Estimates for ideal, clean interfaces

Task: estimate the ML-r2SCAN+rVV10 result for the TiAl(001) [P4/mmm]/BaNb4O6(001) [P4/mmm] interface.
Answer: work of interfacial separation 2.83 J m⁻²

Task: estimate the ML-r2SCAN+rVV10 result for a film of La(001) on WSi2(001) (molybdenum disilicide structure) (remark: this method has passed no lab check, and failed one on pairs that react).
Answer: work of separation (WoS) 3.28 J m⁻²

Q: What does ML-r2SCAN+rVV10 give for the MoB2(01-12) [R-3m]/WB2(10-12) [P6_3/mmc] interface?
A: The work of interfacial separation is 4.33 J m⁻².

Q: What does ML-r2SCAN+rVV10 give for a film of Ni(001) on Ni2B(101) (CuAl2 structure) (remark: this method has passed no lab check, and failed one on pairs that react)?
A: The work of separation (WoS) is 4.69 J m⁻².

Q: What does ML-r2SCAN+rVV10 give for the Cs2S3(010) [Cmc2_1]/SiS2(010) [Ibam] interface?
A: The work of interfacial separation is 0.18 J m⁻².

Q: What does ML-r2SCAN+rVV10 give for Pm-3m FeNi3(110) on P41212 TeO2(110) (remark: this method failed a lab check: work of separation)?
A: The work of interfacial separation is 2.27 J m⁻².

Task: estimate the ML-r2SCAN+rVV10 result for the ScRh3(100) [Pm-3m]/PtGeSe(010) [Pca2_1] interface (remark: this method failed a lab check: work of separation).
Answer: work of interfacial separation 2.58 J m⁻²

Q: What does ML-r2SCAN+rVV10 give for Pm-3m ZrRu(100) on I4/m Ti5Se4(100)?
A: The work of interfacial separation is 2.23 J m⁻².

Q: What does ML-r2SCAN+rVV10 give for the Re(10-10) [P6_3/mmc]/NbAu2(10-11) [P6/mmm] interface?
A: The work of interfacial separation is 4.19 J m⁻².

Q: What does ML-r2SCAN+rVV10 give for a film of V(110) on TaN(110) (rock salt structure) (remark: this method has passed no lab check, and failed one on pairs that react)?
A: The work of separation (WoS) is 4.94 J m⁻².

Q: What does ML-r2SCAN+rVV10 give for the GaSb(110) [F-43m]/LiF(100) [Fm-3m] interface?
A: The work of interfacial separation is 0.19 J m⁻².

Task: estimate the ML-r2SCAN+rVV10 result for Pm-3m YPt3(100) on Pa-3 PtP2(100) (remark: this method failed a lab check: work of separation).
Answer: work of interfacial separation 3.49 J m⁻²